Compound & Symmetry & System & Theory & Remark & Result \\
\hline
titanium monoaluminide(100) surface & Pm-3m & - & ML-r2SCAN & - & work function φ 4.26 eV \\
Ba₅TeS₄ & P6₃/mmc & - & ML-r2SCAN+rVV10 & - & formation energy from the elements -2.37 eV atom⁻¹ \\
interface of β-AlBiO₃ with β-AlGa₀.₅In₀.₅O₃ on a (−201) β-Al₀.₇₅Ga₁.₂₅O₃ substrate & - & - & an ML model of a dielectric-dependent hybrid with spin–orbit coupling & this method failed a lab check & ΔEc (β-AlIn₀.₅Ga₀.₅O₃ relative to β-AlBiO₃) 1.08 eV \\
niobium digermanide & Fddd & Nb–Ge antisite pair, charge: 0 & ML-r2SCAN & - & E_f (close antisite pair) 3.62 eV \\
CaScB₂O₆(0001) surface & R-3 & - & ML-r2SCAN & - & surface formation energy 0.82 J m⁻² \\
amorphous Te₀.₅₄Ge₀.₃Se₀.₁₆ & - & - & ML-r2SCAN+D3 & a learned potential made the glass & estimated electronic band gap ignoring tail states 1.02 eV \\
AlHf on top of amorphous HfSiO₄, with 4.5 interfacial O atoms per nm² & - & - & ML-r2SCAN & a learned potential made the glass; this method failed a lab check & gate electrode EWF 3.90 eV \\
Pd(001) in contact with Sc-terminated ScB₂(0001) & - & - & ML-r2SCAN+rVV10 & this method failed a lab check & work of separation W_sep 5.13 J m⁻² \\
Co₄B₆O₁₃(211) surface & I-43m & from the bulk band edges & ML-r2SCAN+U & - & ionization energy 7.15 eV \\
amorphous Se₀.₄₆Te₀.₂₄As₀.₁₆Ga₀.₁₄ & - & - & ML-r2SCAN+D3 & a learned potential made the glass & formation energy -0.16 eV atom⁻¹ \\
Bi(0001) in contact with N-terminated Ti₃AlN(001) & - & - & ML-r2SCAN+rVV10 & this method failed a lab check & work of separation W_sep 0.93 J m⁻² \\
iron dinitrate & Pbca & - & ML-r2SCAN+U & - & formation energy from the elements -0.68 eV atom⁻¹ \\
Y₂TiN₂ (yttrium titanium nitride) & P2₁/m & (10-1) surface & ML-RPBE & - & Ead of O using RPBE -3.07 eV \\
C₁₄H₁₇BrF₂N₂Se & P-1 & - & ML-r2SCAN+rVV10 & - & formation energy from the elements -0.18 eV atom⁻¹ \\
single-layer MoSi₂N₄/Mo(110) & - & - & ML-r2SCAN+rVV10 & - & work per unit area to rigidly separate the interface 0.87 J m⁻² \\
C18H12Cl4 & P21/c & - & ML-r2SCAN and r2SCAN+rVV10 & - & static dielectric constant ε0 3.85 \\
C8H8N6CrS2 & P21/c & - & ML-r2SCAN+rVV10 & - & valence-band hole effective mass 11.7 mₑ \\
Rb₂CuLa₂Se₄H & Aem2 & - & ML-r2SCAN & - & rigidity modulus 18.7 GPa \\
AuRu2Al2B & R3 & - & ML-r2SCAN & - & αV/3 at 300 K 7.3 ppm/°C \\
MnPt2Cu6 & C2/m & (100) surface & ML-PBEsol & - & surface formation energy 1.88 J m⁻² \\
Mn2NiZn9 & P-43m & - & ML-r2SCAN & - & compression modulus 105 GPa \\
Hf5Si2Te2 & Cmce & (100) surface & ML-RPBE & - & Ead of N using RPBE -1.13 eV \\
single-layer BiOBr/Cr(100) & - & - & ML-r2SCAN+rVV10 & - & work per unit area to rigidly separate the interface 1.18 J m⁻² \\
Mn₂Au(001)/K₂Pt(110) & - & - & ML-r2SCAN+rVV10 & this method failed a lab check & work of separation W_sep 1.53 J m⁻² \\